ML-DFT-r2SCAN gives amorphous La2O3-SiO2-Al2O3-Ta2O5 (33.3 mol% SiO2, 17.5 mol% Al2O3 and 15 mol% Ta2O5, balance La2O3) (remark: a learned potential made the glass) an estimated Eg including tail states of 4.3 eV. ML-DFT-r2SCAN gives amorphous Si0.9Ti0.1O1.26N0.49 (remark: a learned potential made the glass) an estimated Eg including tail states of 2.1 eV. ML-r2SCAN+D3 gives amorphous S74Si19As7 (remark: a learned potential made the glass) an estimated Eg (without band tails) of 2.7 eV. ML-r2SCAN+D3 gives amorphous Se30Ge29As16S13Mg12 (remark: a learned potential made the glass) an estimated Eg (without band tails) of 1.7 eV. ML-DFT-HSE06 predicts that amorphous As86Ti14 oxide (remark: a learned potential made the glass) has an estimated Eg including tail states of 4.3 eV. ML-DFT-r2SCAN predicts that amorphous Si56Al44 oxide (remark: a learned potential made the glass) has an estimated Eg including tail states of 4.6 eV. ML-r2SCAN+D3 gives amorphous Se53Si32Ge15 (remark: a learned potential made the glass) an estimated Eg (without band tails) of 2.0 eV. ML-DFT-HSE06 predicts that amorphous Ge33Se33Ga26Si8 (remark: a learned potential made the glass) has an estimated Eg (without band tails) of 1.9 eV. ML-DFT-HSE06 gives amorphous Se44Si22S22Ge12 (remark: a learned potential made the glass) an estimated Eg (without band tails) of 2.8 eV. ML-DFT-HSE06 gives amorphous Si0.55Al0.36La0.09O1.29N0.32 (remark: a learned potential made the glass) an estimated Eg including tail states of 4.6 eV. ML-DFT-r2SCAN predicts that amorphous Y2O3-Al2O3-SiO2 (31.9 mol% Al2O3 and 31.9 mol% SiO2, balance Y2O3) (remark: a learned potential made the glass) has an estimated Eg including tail states of 4.4 eV. ML-DFT-HSE06 predicts that amorphous Ta0.53Si0.37Ti0.1O1.56N0.47 (remark: a learned potential made the glass) has an estimated Eg including tail states of 3.4 eV.